Neural-network predictions for known or invented materials (not first-principles results).

We ran ML-r²SCAN+U shifted to the HSE06 gap on hexagonal Mo$_3$Ni$_2$O$_8$ (No. 186) and found that its refractive index for 589 nm light polarised normal to the c axis is 2.84.
We ran ML-r²SCAN+rVV10 shifted to the HSE06 gap on P2O3 (P42/n) and found that its refractive index for 589 nm light polarised normal to the c axis is 1.83.